Estimates from a network trained on simulations for real and hypothetical materials.

Q: What does ML-r2SCAN+rVV10 give for orthorhombic Rb₂AgAs in Pnma?
A: The shear modulus is 8.9 GPa.

Q: What does ML-r²SCAN give for a-SiO₂/(Li,Ga)O_x/a-HfO₂ (Li:Ga = 75:25 in the interlayer) (remark: a learned potential made the glass; this method failed a lab check; the HfO2 is largely crystalline)?
A: The threshold shift is -0.702 V.

Q: What does ML-r2SCAN+rVV10 give for orthorhombic NaBiMo₂I₄O₆ in Fmm2?
A: The shear modulus is 13.9 GPa.

Q: What does ML-r2SCAN+rVV10 give for amorphous Pb64Zr36 oxide (remark: a learned potential made the glass)?
A: The density is 7.17 g/cm³.

Task: estimate the ML-r²SCAN result for V3Si on AlN(000-1).
Answer: interface energy 2.46 J/m²

Task: estimate the ML-r2SCAN with HSE06 band edges result for NbSi2 on ZnO(000-1) (remark: this method failed a lab check).
Answer: electron barrier 0.03 eV

Task: estimate the ML-r²SCAN result for KLiBeCl4 in P21/m.
Answer: mean electron effective mass 0.47 m_e

Task: estimate the ML-r2SCAN with HSE06's shift result for amorphous Ga₀.₄₆Se₀.₃₃Sb₀.₂₁ (remark: a learned potential made the glass; this method failed a lab check).
Answer: estimated Tauc gap 0.75 eV